Values estimated by a neural network for possibly hypothetical materials (not calculations):

Q: What does ML-r2SCAN+rVV10 give for C8H12O8Ge (P-42_1c, No. 114)?
A: The hole effective mass along the c axis is 8.5 mₑ.

Q: What does ML-DFT-r2SCAN give for K2SrCr2O8 (R-3m, No. 166)?
A: The hole effective mass along the c axis is 6.7 mₑ.

Q: What does ML-r2SCAN+rVV10 give for CaRe2O8 (P-3m1)?
A: The hole effective mass along the c axis is 5.1 mₑ.

Q: What does ML-r2SCAN+U+rVV10 give for Tl3ZrI6 (C2/c)?
A: The hole effective mass along the c axis is 2.81 mₑ.

Q: What does ML-DFT-r2SCAN give for Ca2HoPS2O12 (I41/amd)?
A: The hole effective mass along the c axis is 8.2 mₑ.

Q: What does ML-DFT-r2SCAN give for DyAsSe3 (Pnma)?
A: The hole effective mass along the c axis is 1.80 mₑ.

Task: estimate the ML-DFT-r2SCAN result for Ca3ZnON2 (P4/mmm, No. 123).
Answer: hole effective mass along the c axis 3.1 mₑ

Q: What does ML-DFT-r2SCAN give for La9Sc5S21 (R3)?
A: The hole effective mass along the c axis is 1.12 mₑ.